Provenance: each value below was estimated by a machine-learned model emulating the named method, and none was calculated or measured. Some random noise has been added.

For the minimum segregation energy (interface minus semiconductor interior, at the most favourable site) of Sb on the Si sublattice at the interface that Si(001) forms with Lu5Si3 (remark: an idealized interface), ML-r2SCAN yields about -0.87 eV.
The ML-r2SCAN value of the interface segregation energy for the YGe/Si(111) heterointerface hosting the Sb_Si substitutional defect (remark: an idealized interface) is -1.08 eV.
For a substitutional Si atom at an interface site in the Na (bcc)/Ge(110) stack (remark: an idealized interface), the ML-r2SCAN segregation energy (negative when the best interface site is more stable than a site inside the semiconductor) is 0.0 eV.
System: the amorphous SnO2/Si(001) heterointerface hosting one Te atom in place of a host Si atom (remark: an idealized interface; a learned potential made the glass); functional: ML-r2SCAN; dopant segregation energy (positive if the dopant prefers the semiconductor interior to every interface site): about -1.5 eV.
Checked the ML-r2SCAN segregation energy (final minus initial energy as the dopant leaves the semiconductor interior for the best interface site) for an interstitial Cl atom at the Ir (fcc)/Si(001) interface (remark: an idealized interface) and got about -3.82 eV.
Evaluating the segregation energy (negative when the best interface site is more stable than a site inside the semiconductor) for a substitutional Ga atom at the Si(001) face beneath a layer of Ca5Ge3 (relaxed from COD 1525750) (remark: an idealized interface) with ML-r2SCAN gives -0.7 eV.
For the C_i defect at the junction of ZrGe and Si(001) (remark: an idealized interface), the ML-r2SCAN best-site segregation energy (interface minus semiconductor interior) is -3.3 eV.
We consider substitutional N at the interface of Yb on Si(001) (remark: an idealized interface), for which the ML-r2SCAN interfacial dopant segregation energy is -3.2 eV.
Our ML-r2SCAN estimate of the interface segregation energy (referenced to the dopant inside the semiconductor, negative if the best interface site attracts it) for one Cr atom in an interstitial position in the interfacial region of ScSi/Ge(110) (remark: an idealized interface) is -2.2 eV.
The ML-r2SCAN result for the energy of segregation (dopant at the optimal interface site minus dopant in the semiconductor) of an interface between YTe (relaxed from COD 9008769) and Si(111) containing a substitutional Be atom (remark: an idealized interface) is -1.8 eV.
